Approximate values from a learned model (not first-principles results)

P-4m2 AlGaAs2(100) [zincblende (110)] on P212121 As2O5(100) was studied in ML-r²SCAN+rVV10 with HSE06 band edges, where its valence offset (film less substrate) equals 3.17 eV.
Within ML-DFT-r2SCAN, the NbPt–a-HfSiO4 interface, with 2 interfacial O atoms per nm² (remark: a learned potential made the glass) is found to have a unrelaxed work of separation of 1.91 J/m².
Sc2V2Ga2O13 [Pbam] was studied in ML-DFT-HSE06, where its predicted band gap equals 3.56 eV.
Within ML-DFT-r2SCAN, BaRhSiO [P4/nmm] is found to have a shear modulus of 43.4 GPa.